| crystal | space group | case | method | remark | result |
|---|---|---|---|---|---|
| AlGe3C3P | P3m1 | temperature: 300 | ML-r²SCAN | - | isotopically pure average lattice thermal conductivity at room temperature (r2SCAN, BTE) 209 W/m-K |
| glassy Se28Sn41Te31 | - | - | ML-r²SCAN | a learned potential made the glass | εs 37.6 |
| EuAlSi3 | I4mm | - | ML-PBEsol | - | bulk resistivity at room temperature 21.8 μΩ·cm |
| crystalline Zr3HfC4 deposited on a-Al2O3 | - | - | ML-r²SCAN | a learned potential made the glass; this method failed a lab check | effective work function of the metal on the dielectric 4.50 eV |